Values estimated by a neural network.

compound & symmetry & system & theory & remark & result \\
\hline
orthorhombic Sc$_{2}$Fe$_{3}$Ga$_{4}$ & No. 64 & - & ML-DFT (r2SCAN) & - & plasma frequency 2.78 eV \\
tetragonal Zr$_{4}$Mn$_{4}$CrCu$_{6}$Rh$_{6}$ & No. 115 & - & ML-DFT (r2SCAN) & - & B$_{0}$ 160 GPa \\
hexagonal La$_{2}$Ir$_{3}$Al & No. 194 & (10$\bar{1}$1) slab & ML-DFT (r2SCAN) & - & electron work function 2.81 eV \\
Mn2SiS4 & I-4 & - & ML-DFT (r2SCAN) & without LO-TO splitting & maximum zone-center phonon frequency (no LO-TO splitting) 494 cm^-1 \\